Surrogate-model predictions

the tetragonal Mo5Ge3 (110)/β′-NbRu (111) interface was studied in estimated r2SCAN+rVV10, where its interface separation energy equals 4.21 J/m2. Within estimated r2SCAN+rVV10, Ir(111) on NbC(110) (rock salt structure) (remark: this method has passed no lab check, and failed one on pairs that react) is found to have a work of interfacial separation per unit area of 4.89 J/m2. Within estimated r2SCAN+rVV10, the orthorhombic W2C (101)/hexagonal PdTe (10-11) interface is found to have an interface separation energy of 3.2 J/m2. the tetragonal AuI (001)/cubic NaCl (100) interface was studied in estimated r2SCAN+rVV10, where its interface separation energy equals 0.17 J/m2. the hexagonal TaS2 (0001)/orthorhombic Ag2BaSnS4 (001) interface was studied in estimated r2SCAN+rVV10 (remark: this method failed a lab check: work of separation), where its interface separation energy equals 0.3 J/m2. Within estimated r2SCAN+rVV10, the hexagonal MoN (10-10)/cubic SrTl (110) interface is found to have an interface separation energy of 1.96 J/m2. Within estimated r2SCAN+rVV10, P4/mmm MnIr(110) on Fm-3m HfB12(100) is found to have an interface separation energy of 4.88 J/m2. Within estimated r2SCAN+rVV10, the trigonal Sb2Te (0001)/α-BiTaO4 (010) interface (remark: this method failed a lab check: work of separation) is found to have an interface separation energy of 0.24 J/m2. Within estimated r2SCAN+rVV10, the Zn (0001)/rutile-structured IrO2 (101) interface (remark: this method has passed no lab check, and failed one on pairs that react) is found to have a work of interfacial separation per unit area of 2.16 J/m2. Within estimated r2SCAN+rVV10, the trigonal BiPO4 (10-10)/orthorhombic Na2PtO2 (001) interface is found to have an interface separation energy of 0.68 J/m2. Im-3m Ta(110) on I41/a SrWO4(001) was studied in estimated r2SCAN+rVV10 (remark: this method failed a lab check: work of separation), where its interface separation energy equals 1.82 J/m2. Within estimated r2SCAN+rVV10, the rhombohedral TlErS2 (0001)/rhombohedral RbLuO2 (0001) interface is found to have an interface separation energy of 0.47 J/m2. Within estimated r2SCAN+rVV10, the hexagonal Be (0001)/orthorhombic SrSnO3 (001) interface (remark: this method failed a lab check: work of separation) is found to have an interface separation energy of 2.49 J/m2. the tetragonal MnGa (001)/monoclinic Gd3BiO3 (100) interface was studied in estimated r2SCAN+rVV10 (remark: this method failed a lab check: work of separation), where its interface separation energy equals 2.22 J/m2. Within estimated r2SCAN+rVV10, the tetragonal CoSn2 (110)/hexagonal Zn (0001) interface is found to have an interface separation energy of 1.62 J/m2. Within estimated r2SCAN+rVV10, the monoclinic MoO2 (100)/oP10-CrB4 (100) interface is found to have an interface separation energy of 2.57 J/m2. P-3m1 MgAl2C2(10-11) on R-3 SbI3(10-11) was studied in estimated r2SCAN+rVV10, where its interface separation energy equals 0.63 J/m2. the tetragonal SrS2 (112)/tetragonal ThOSe (001) interface was studied in estimated r2SCAN+rVV10, where its interface separation energy equals 0.44 J/m2. Within estimated r2SCAN+rVV10, the antiperovskite Na3OCl (100)/trigonal Er2O2Se (0001) interface is found to have an interface separation energy of 1.02 J/m2. Fd-3m YIr2(110) on P42/mnm RuO2(101) was studied in estimated r2SCAN+rVV10, where its interface separation energy equals 3.3 J/m2. Within estimated r2SCAN+rVV10, I4/mcm CuAl2(110) on P63/mmc PdTe(10-11) is found to have an interface separation energy of 2 J/m2. Within estimated r2SCAN+rVV10, the orthorhombic CrB (111)/trigonal Pr2O2Se (01-11) interface (remark: this method failed a lab check: work of separation) is found to have an interface separation energy of 1.74 J/m2. Within estimated r2SCAN+rVV10, Pnma ZrGe(010) on I4/m Ti5Se4(110) is found to have an interface separation energy of 1.51 J/m2. Within estimated r2SCAN+rVV10, the cubic YPt3 (100)/monoclinic HfTe3 (001) interface is found to have an interface separation energy of 1.71 J/m2.